a-Al–Ba–B–O–N (21.8 at.% Al, 17.7 at.% Ba, 12.5 at.% B, 5.8 at.% O and 42.3 at.% N) / ML-r2SCAN with HSE06's shift (remark: a learned potential made the glass; this method failed a lab check) / predicted Tauc gap: 3.20 eV
amorphous Hf86Ti9Si5 oxynitride with 50% N / ML-r2SCAN with HSE06's shift (remark: a learned potential made the glass; this method failed a lab check) / predicted Tauc gap: 3.12 eV
a-GeAsTeS (atomic ratio Ge:As:Te:S = 13:45:20:22) / ML-r2SCAN with HSE06's shift (remark: a learned potential made the glass; this method failed a lab check) / predicted Tauc gap: 0.96 eV
amorphous Hf53Zr36Co11 oxide / ML-r2SCAN with HSE06's shift (remark: a learned potential made the glass; this method failed a lab check) / predicted Tauc gap: 4.67 eV